Estimates, from a fitted model

Columns: ML-estimated thermal conductivity [W/(m K)]; ML-estimated heat of formation [eV/atom]
YbAgSO, 1.78 -1.97
NdH12Cl3Ni6, 5.7 -0.40
AlP0.18Sb0.82, 12.2 -0.33
Sn0.4Cr1.6S4Cu, 1.68 -0.75
Na8LaVSn2O15, 1.61 -2.10
Sm4Mn2P5, 2.26 -1.37
Ag9Sb3P2S14, 0.263 -0.24
TaI5, 0.69 -0.47